# Neural-network predictions for materials that may not exist

At the ML-r2SCAN+rVV10 with HSE06 band edges level, Ge on Sb's site in InGaAlSb3 (space group Imm2) (in the growth that favours it most) (remark: further charges may be stable) shows a formation energy for EF in the middle of the band gap of 0.12 eV.

At the ML-r2SCAN level, a neutral N vacancy defect (VN) in Mg4Zr15ReN20 (space group P4/m) (N-rich) shows a formation energy E_f of 0.97 eV.

According to ML-HSE06, a (10-10)-oriented stannous chlorophosphate surface (space group P63) (from the bulk band edges) has a VBM depth below vacuum of 6.66 eV.

At the ML-r2SCAN+rVV10 level, a-Zr–P–Y–O (13.3 at.% Zr, 10.3 at.% P, 9.6 at.% Y and 66.8 at.% O) (remark: a learned potential made the glass) shows a formation energy of -3.39 eV/atom.

At the ML-HSE06 level, W2SeS3 (space group P-6m2) shows an ε_inf of 10.6.

At the ML-r2SCAN level, a La2Sn5 contact to 6H-SiC(0001) shows an interfacial energy per unit area (γ_int) of 1.51 J m-2.

At the ML-r2SCAN level, MnPt14Cu (space group P4/mmm) shows a modulus of rigidity of 75 GPa.

At the ML-HSEsol level, LiHg3Cl3 (space group P4/mmm) (remark: without LO-TO splitting) shows a highest optical phonon frequency at Γ of 362 cm⁻¹.

At the ML-PBEsol+U level, cupric metaphosphate (space group Pbcn) shows a static dielectric constant of 6.18.

At the ML-r2SCAN with HSE06 band edges level, substitutional Zr on the Dy site (ZrDy) in dysprosium orthotantalate (space group I41/a) (remark: further charges may be stable; 4f levels left out) shows a charge-state transition level (0/+1) referenced to the VBM of 5.01 eV.

At the ML-r2SCAN with hybrid band edges level, a-Sc0.6Sm0.4O1.5 on top of 4H-SiC (remark: a learned potential made the glass; this method failed a lab check; 4f levels left out) shows a ΔEc (Sc0.6Sm0.4O1.5 minus 4H-SiC) of 0.26 eV.

According to ML-PBEsol + SOC, MgVGaCoSn2Rh2 (space group I4/mmm) has a room-temperature resistivity of 54 μΩ-cm.

According to ML-r2SCAN, a (001)-oriented Sr2ZrO4 surface (space group I4/mmm) (from the bulk band edges) has a VBM depth below vacuum of 4.45 eV.

At the ML model of a dielectric-dependent hybrid + SOC level, La0.5Bi0.5ScO3/KTaO3 on Sr0.5Pb0.5ZrO3(001) (remark: this method failed a lab check) shows a valence band step from KTaO3 to La0.5Bi0.5ScO3 of 0.55 eV.

At the ML-HSE06 + SOC level, a Hg0.0625Cd0.9375S/In0.3125Ga0.6875As0.1875Sb0.8125 heterostructure on GaSb(001) (remark: this method failed a lab check) shows a conduction band step from Hg0.0625Cd0.9375S to In0.3125Ga0.6875As0.1875Sb0.8125 of 0.29 eV.

At the ML-r2SCAN with HSE06 band edges level, F on Se's site in RuPSe (space group P21/c) (in the growth that favours it most) (remark: further charges may be stable) shows a formation energy for EF in the middle of the band gap of 2.11 eV.